## W6Cr5Pd (Immm, #71)
ML-r2SCAN meta-GGA results
density of electronic states at ε_F: 0.50 per eV per atom

## Ca2PdAg (Fm-3m, #225)
ML-r2SCAN meta-GGA results
density of electronic states at ε_F: 0.48 per eV per atom

## HfTiAg2In (Amm2, #38)
ML-r2SCAN meta-GGA results
density of electronic states at ε_F: 0.49 per eV per atom

## LaYAg (P4/nmm, #129)
ML-r2SCAN meta-GGA results
density of electronic states at ε_F: 1.0 per eV per atom